compound	space group	method	interband ε2 (0.5 eV)
La3YAg2	Pmc2_1	ML-DFT-r2SCAN	70